Estimated by a model fitted to DFT

Formula & Symmetry & System & Method & Remark & Result \\
\hline
polar orthorhombic HfO2 & Pca21 & Ta occupying one Hf site immediately neighbouring a single Mn interstitial & ML-predicted HSE06 & shallow levels aren't counted & ε(+4/+3) − E_V 2.06 eV \\
SiC & P63mc & Mn(i) in charge state +1, 4H & ML-estimated r2SCAN & - & rate-limiting migration barrier 3.26 eV \\